# Estimates from a network trained on simulations for possibly hypothetical materials (not simulated directly)

Q: What does ML-r2SCAN give for amorphous C56Si38N6 at 2.501 g/cm³ (remark: a learned potential made the glass)?
A: The static dielectric constant is 12.5.

Task: estimate the ML-r2SCAN result for Mg4TaVGa3Ni7 (P-4m2).
Answer: intraband plasma frequency 2.93 eV